ML estimates for known or invented materials (not calculations)

BaF<sub>2</sub> (110) (Fm-3m)/Si<sub>3</sub>Ge (210) (P-4m2) [diamond structure (310)] interface by ML-r²SCAN+rVV10 with HSE06 band edges => CBM of BaF<sub>2</sub> relative to Si<sub>3</sub>Ge 2.1 eV
AlPO<sub>4</sub> (0001) (P3<sub>1</sub>21)/CdTe (111)B (F-43m) interface by ML-r²SCAN+rVV10 with HSE06 band edges => CBM of AlPO<sub>4</sub> relative to CdTe 3.4 eV